According to ML-r2SCAN, Sr₂Ag₅Al₅ (Pmmm) has a heat of formation of -0.26 eV atom⁻¹.